Estimates from a network trained on simulations.

Cs2WO3 (P321, #150) by ML-r2SCAN+rVV10 (remark: without LO-TO splitting) → maximum zone-center phonon frequency (no LO-TO splitting) 892 cm⁻¹
ZnGa3As3O (Pmn21, #31) by ML-HSEsol (remark: without LO-TO splitting) → maximum zone-center phonon frequency (no LO-TO splitting) 531 cm⁻¹
Rb4Pb2O9 (P213, #198) by ML-r2SCAN0 (remark: without LO-TO splitting) → maximum zone-center phonon frequency (no LO-TO splitting) 835 cm⁻¹
Cs4CdCl6 (P-4, #81) by ML-r2SCAN+rVV10 (remark: without LO-TO splitting) → maximum zone-center phonon frequency (no LO-TO splitting) 222 cm⁻¹
KNaS2O7 (P-1, #2) by ML-r²SCAN (remark: without LO-TO splitting) → maximum zone-center phonon frequency (no LO-TO splitting) 1303 cm⁻¹
Na2Pb2Ge2O7 (P-3, #147) by ML-r²SCAN (remark: without LO-TO splitting) → maximum zone-center phonon frequency (no LO-TO splitting) 849 cm⁻¹
Cu3Fe(PO4)4 (Pm, #6) by ML-r2SCAN+U (remark: without LO-TO splitting) → maximum zone-center phonon frequency (no LO-TO splitting) 1139 cm⁻¹
SrCd2O3 (C2/m, #12) by ML-r²SCAN (remark: without LO-TO splitting) → maximum zone-center phonon frequency (no LO-TO splitting) 442 cm⁻¹
CaMg2(PO4)2 (P-3, #147) by ML-r²SCAN (remark: without LO-TO splitting) → maximum zone-center phonon frequency (no LO-TO splitting) 1195 cm⁻¹
Zr2Ge3Si (Aea2, #41) by ML-r²SCAN (remark: without LO-TO splitting) → maximum zone-center phonon frequency (no LO-TO splitting) 323 cm⁻¹
Mg6InP4H3O19 (P-1, #2) by ML-r²SCAN (remark: without LO-TO splitting) → maximum zone-center phonon frequency (no LO-TO splitting) 3313 cm⁻¹
Ag2Ga2SeS3 (C2, #5) by ML-r²SCAN (remark: without LO-TO splitting) → maximum zone-center phonon frequency (no LO-TO splitting) 349 cm⁻¹
SmAsO4 (samarium orthoarsenate) (P21/c, #14) by ML-r²SCAN (remark: without LO-TO splitting) → maximum zone-center phonon frequency (no LO-TO splitting) 903 cm⁻¹
KScSi2O6 (C2/c, #15) by ML-r²SCAN (remark: without LO-TO splitting) → maximum zone-center phonon frequency (no LO-TO splitting) 1074 cm⁻¹
TiBrCl2 (Amm2, #38) by ML-r2SCAN+U+rVV10 (remark: without LO-TO splitting) → maximum zone-center phonon frequency (no LO-TO splitting) 338 cm⁻¹
Na2BaGeO4 (P-3, #147) by ML-HSE (remark: without LO-TO splitting) → maximum zone-center phonon frequency (no LO-TO splitting) 781 cm⁻¹
AgScSe2 (P212121, #19) by ML-r2SCANh (remark: without LO-TO splitting) → maximum zone-center phonon frequency (no LO-TO splitting) 271 cm⁻¹
IrTa9S20 (P-1, #2) by ML-r²SCAN (remark: without LO-TO splitting) → maximum zone-center phonon frequency (no LO-TO splitting) 407 cm⁻¹
In2SiGeAu2Se6 (P-4m2, #115) by ML-r²SCAN (remark: without LO-TO splitting) → maximum zone-center phonon frequency (no LO-TO splitting) 416 cm⁻¹
Co2Te(PTe4) (C2/c, #15) by ML-r2SCAN+U (remark: without LO-TO splitting) → maximum zone-center phonon frequency (no LO-TO splitting) 350 cm⁻¹
SrYIO6 (R32, #155) by ML-r2SCANh (remark: without LO-TO splitting) → maximum zone-center phonon frequency (no LO-TO splitting) 725 cm⁻¹
Ac2Cu2O2TeS (P4mm) by ML-r²SCAN (remark: without LO-TO splitting) → maximum zone-center phonon frequency (no LO-TO splitting) 434 cm⁻¹
NaMn7O12 (Im-3) by ML-r2SCAN+U (remark: without LO-TO splitting) → maximum zone-center phonon frequency (no LO-TO splitting) 603 cm⁻¹
SiSeO4 (P21/m, #11) by ML-r2SCAN+D4 (remark: without LO-TO splitting) → maximum zone-center phonon frequency (no LO-TO splitting) 1096 cm⁻¹
Ca3ZrGe2O9 (P21/c, #14) by ML-r²SCAN (remark: without LO-TO splitting) → maximum zone-center phonon frequency (no LO-TO splitting) 867 cm⁻¹
Rb2EuCl4 (I4/mmm, #139) by ML-r2SCAN+rVV10 (remark: without LO-TO splitting) → maximum zone-center phonon frequency (no LO-TO splitting) 242 cm⁻¹
Na3Ca2SbO6 (Fddd, #70) by ML-r²SCAN (remark: without LO-TO splitting) → maximum zone-center phonon frequency (no LO-TO splitting) 590 cm⁻¹
Ag3AsO4 (trisilver arsenate) (C2, #5) by ML-r²SCAN (remark: without LO-TO splitting) → maximum zone-center phonon frequency (no LO-TO splitting) 794 cm⁻¹
GaS (gallium monosulfide) (P42/m, #84) by ML-r2SCAN+rVV10 (remark: without LO-TO splitting) → maximum zone-center phonon frequency (no LO-TO splitting) 395 cm⁻¹
Ca5GeP2 (P63/mmc, #194) by ML-r²SCAN (remark: without LO-TO splitting) → maximum zone-center phonon frequency (no LO-TO splitting) 315 cm⁻¹
ZnHgCr4S8 (F-43m, #216) by ML-r²SCAN (remark: without LO-TO splitting) → maximum zone-center phonon frequency (no LO-TO splitting) 386 cm⁻¹
BaCrHfO6 (C2/c, #15) by ML-r²SCAN (remark: without LO-TO splitting) → maximum zone-center phonon frequency (no LO-TO splitting) 750 cm⁻¹